Predictions of a model fitted to DFT for known or invented materials (not first-principles results)

an ML model of a learned potential run on amorphous Ga49As45Y6 oxide finished: volumetric mass density = 3.9 g/cm^3
an ML model of a learned potential run on amorphous Si₀.₈₅Ta₀.₁₅O₂.₀₈ finished: volumetric mass density = 2.9 g/cm^3